Compound	Symmetry	Method	Electronic density of states at the Fermi level N(E_F) [per eV per atom]
CeIrIn	P6_3mc, No. 186	ML-r2SCAN	1.0
Ge3AgS	Pnma, No. 62	ML-r2SCAN+rVV10	0.20
CeCuP	P-6m2	ML-r2SCAN	0.7
CrNb2Pt	P4/mmm	ML-r2SCAN	0.8
RbCa2P	R-3m	ML-r2SCAN+rVV10	0.39
Y4Si2TeSe	P-6m2, No. 187	ML-r2SCAN	0.14
ZrPd3Al2	P4/mmm, No. 123	ML-r2SCAN	0.51
Mn2InCu3	P4/mmm, No. 123	ML-r2SCAN	0.38